# Neural-network predictions (not simulated directly)

When Ag19 Br15 Cl9 H1 Rb2 (No. 18) is calculated with ML-r²SCAN+rVV10, the CBM effective mass is 0.45 m_e.